Surrogate-model predictions

Pm-3m FeCo (110) covered by I4_1md NbAs (001) / ML-r²SCAN+rVV10 / ideal work of separation (W_sep) 4.63 J/m2
Co (0001) on top of fluorite-type CoSi2 (110) / ML-r²SCAN+rVV10 (remark: this method has passed no lab check, and failed one on pairs that react) / separation work 4.3 J/m2